Estimates, from a fitted model

Columns: ML-estimated band gap [eV]; ML-estimated optical dielectric constant; ML-estimated Debye temperature [K]
Sn0.13Ge0.87Se: 1.05 15 210
Al0.1Ga0.9Sb: 0.84 14 273
Gd3.7Sc0.3S6: 2.26 7.4 289
CsBa(PSe4)2: 2.41 5.2 150
K2BaSe2O6: 4.88 2.9 254
Lu0.16Tm0.84VO4: 3.69 4.0 419
NaGdP2O7: 6.62 2.8 430
ZrSe0.12S1.88: 1.66 7.9 274
BaNb2O11V2: 2.09 4.4 378
S4InAs: 2.75 5.6 203
NaSbN2: 2.37 5.2 479
TlIn0.5Ga4.5Se7 [P21/m, #11]: 2.11 6.9 197
GaP0.27Sb0.73: 0.96 13 302
Cd0.8Mg0.2Te: 1.84 6.7 161
La0.95LiS4SiY0.05: 3.72 5.4 305
CuCoSe4: 0.52 17 289
Sc2ZnSe1.1S2.9 [Fd-3m, #227]: 1.85 6.3 332
Dy4Hf2Br2O9: 5.00 4.0 323
Na0.6Tl0.4AsSe2: 1.68 8 164
BaSeNiF: 1.38 5.7 249
In0.9Ga0.1Se: 1.35 7.6 178
Na0.8Cu0.2In5S8: 1.96 6.3 250
CoBClO2: 3.64 3.2 395
Bi1.9Sb0.1Te3: 0.17 36 161